Values estimated by a neural network for materials that may not exist (not first-principles results)

Calculations on a (114)-oriented Nb6SiTe2Se6 surface [I4/mmm] with ML-r2SCAN yield a work function of 5.1 eV.
With ML-r2SCAN, we obtain for a (001)-oriented Ag2CuZr surface [Pmm2] a work function of 4.2 eV.
Calculations on a (20-21)-oriented Nb4LaS8 surface [P6_3/mmc] with ML-r2SCAN yield a work function of 4.4 eV.
With ML-r2SCAN+rVV10, we obtain for the (001) surface of CaSbS2F [P4/nmm] a work function of 4.7 eV.